# A fitted model's guesses for materials that may not exist (not calculations)

ML-r²SCAN gives tetragonal Pt8In (space group I4/mmm, tetragonal) a bulk modulus B0 of 250 GPa.